Estimates from a network trained on simulations for materials that may not exist (not calculations)

Crystal  Space group  Case  Method  Surface energy [J/m^2]
Sr3Er4WN8  Cm  (11-2) slab  ML-r²SCAN  1.01
Ba3Si2SnTe7  R-3  (21-31) slab  ML-r2SCAN+rVV10  0.41
LiTaO3  Pnma  (010) surface  ML-r²SCAN  0.87
Sr2Y3N4  R-3m  (11-26) slab  ML-r²SCAN  0.80